Predictions of a model fitted to DFT for possibly hypothetical materials.

When Cs2SrH4 (I4/mmm) is calculated with ML-r2SCAN, the electron effective mass along the c axis is 1.4 m₀.

We ran ML-r2SCAN+U on orthorhombic FeGe2O6V (#25) and found that its electron effective mass along the c axis is 12 m₀.

When K2NiI4 (Cmmm) is calculated with ML-r2SCAN+U, the electron effective mass along the c axis is 4 m₀.

When K2GeF4 (Cmcm) is calculated with ML-r2SCAN, the electron effective mass along the c axis is 1.2 m₀.

When MgV2O3 (Immm) is calculated with ML-r2SCAN+U, the electron effective mass along the c axis is 0.5 m₀.

We ran ML-r2SCAN on ZnPd2F8 (C2/m) and found that its electron effective mass along the c axis is 0.7 m₀.

We ran ML-r2SCAN+U on rhombohedral Cu2FeGaO7Sr2 (#160) and found that its electron effective mass along the c axis is 6 m₀.

When SbMo2As3O14 (Fdd2) is calculated with ML-r2SCAN+U, the electron effective mass along the c axis is 7 m₀.

When monoclinic CeInO3 (#14) is calculated with ML-r2SCAN+U, the electron effective mass along the c axis is 0.4 m₀.

When tetragonal CCe2O5 (#113) is calculated with ML-r2SCAN, the electron effective mass along the c axis is 23 m₀.

When orthorhombic Ca2P2Zn (#62) is calculated with ML-r2SCAN+rVV10, the electron effective mass along the c axis is 1.0 m₀.

When Sr2AlBAs2S8 (P-1) is calculated with ML-r2SCAN+rVV10, the electron effective mass along the c axis is 1.3 m₀.